Output of a DFT surrogate for known or invented materials

Crystal; Method; VBM of the film relative to the substrate [eV]
Ba2HfS4 (110)/CuGaSe2 (101) interface; ML-r2SCAN+rVV10 with HSE06 band edges; -1.10